{"formula": "YAgSb2Se6 homobilayer", "xc": "ML-r²SCAN+rVV10", "remark": "this method failed a lab check", "work of separation [J/m²]": 0.327}